Surrogate-model predictions

Fm-3m Al(110) on P63/mmc NbSe2(0001) by estimated r2SCAN+rVV10 => work of separation 1.11 J/m²